# Neural-network predictions for materials that may not exist (not first-principles results)

At the ML-DFT-HSE06 level, the (010) surface of Cs2FeO4 (Pnma) (from the bulk band edges) shows a valence band maximum below the vacuum level of 6.20 eV.
According to ML-r²SCAN+rVV10, the monoclinic C12H10FN3O (100) surface (P2_1, monoclinic) has a surface energy γ of 0.11 J/m2.